ML-r2SCAN predicts that Ag2NpRb5SbO9 in Pmm2 has a conduction-band effective mass of 3.1 m₀.

ML-r2SCAN gives Dy2PbO5 in Pnma a modulus of rigidity of 63 GPa.

ML-r2SCAN gives TiMgDy2O6 in P21/c a bulk modulus K of 182 GPa.

ML-r2SCAN gives BaZnOSe in Cmcm a bulk modulus K of 62 GPa.

ML-HSE06 gives TiO3(100) in P21/m (from the bulk band edges) an ionisation energy of 8.01 eV.

ML-r²SCAN+rVV10 predicts that CoH6C4O6 in P21/c (at 300 K) has an isotopically pure lattice thermal conductivity of 2.13 W m⁻¹ K⁻¹.

ML-r²SCAN+rVV10 gives a film of MgAl2Se4(0001) on CuGaS2(101) (remark: this method failed a lab check) a separation work of 0.20 J/m².

ML-r²SCAN+rVV10 predicts that InNaK4S4 in I222 has a m_h of 4.5 m₀.

ML-r2SCAN gives AlCa deposited on amorphous HfO2 (remark: a learned potential made the glass) an unrelaxed W_sep of 2.47 J/m².

ML-HSE06 on a learned potential's paths predicts that diffusion of interstitial Ga in GaKP2O7 in P21/c (ion charge: 2, path: the easiest) has an activation energy for migration of 0.89 eV.

ML-r2SCAN predicts that amorphous In81Hf19 oxide (remark: a learned potential made the glass) has a zero-frequency dielectric constant of 17.2.

ML-HSE06 predicts that MoDyO4Br(111) in P-1 (from the bulk band edges) (remark: 4f levels left out) has an ionisation energy of 7.62 eV.